Surrogate-model predictions

- zinc-blende GaP (F$\bar{4}$3m), F replacing P next to Ta replacing Ga: ML-estimated HSE06 binding energy (positive if they attract) (F_P(+1) + Ta_Ga(+1) → F_P–Ta_Ga(+2)) 0.75 eV
- alpha-SnO (P4/nmm), Mg on Sn's site next to Sn on O's site: ML-HSE06 binding energy (positive if they attract) (Mg_Sn(0) + Sn_O(+2) → Mg_Sn–Sn_O(+2)) 2.56 eV